Properties predicted by machine learning for possibly hypothetical materials (not first-principles results)

formula & space group & functional & remark & result \\
\hline
face-centered cubic aluminum(110)/tetragonal Ba$_4$Sb$_2$O(001) stack & - & ML-r2SCAN+rVV10 with HSE06 band edges & this method failed a lab check & n-type Schottky barrier 0.2 eV \\
copper strontium tin selenide & I222, orthorhombic & ML-r2SCANh & without LO-TO splitting & highest Γ-point phonon frequency 252 1/cm \\